Values estimated by a neural network for materials that may not exist (not first-principles results).

With ML-r²SCAN, we obtain for triclinic AlBa₂F₁₂Sn₂ (No. 2) an electron DOS mass m_de of 4.1 m_0.